Estimated by a model fitted to DFT

rutile (TiO2), substitutional tungsten on the titanium sublattice next to a F_i interstitial by ML-HSE06 -> fixed-charge binding energy for W_Ti(-1) + F_i(-1) → W_Ti–F_i(-2) 0.05 eV
ZnTe (F-43m), Cl at a site normally held by Te and Be at a site normally held by Zn on neighbouring sites by ML-estimated HSE06 -> binding energy associated with Be_Zn(0) + Cl_Te(+1) → Be_Zn–Cl_Te(+1) 0.15 eV
2H-MoS2, 1NN complex of Br on the S sublattice with the Ni-on-Mo substitution by ML-predicted HSE06 -> Fermi-level-dependent binding energy at the conduction band's bottom 1.55 eV
wurtzite AlN (P63mc), first-neighbour pair formed by Sc on the Al sublattice and Sb substituting for Al by estimated HSE06 -> pair binding energy for a Fermi level at the valence band's top 0.02 eV